Al₉VSi₂Pd₃₆ in Im-3m
functional: ML-DFT-r2SCAN
permittivity at 633 nm (ε1): -5.4

Sr₃YMg₄ in P4/mmm
functional: ML-DFT-r2SCAN
permittivity at 633 nm (ε1): -3.6

Cu₂SbSe₃ in C2/m
functional: ML-r2SCAN+rVV10
permittivity at 633 nm (ε1): 10.9

Al14ZrGa in Amm2
functional: ML-DFT-r2SCAN
permittivity at 633 nm (ε1): -31.7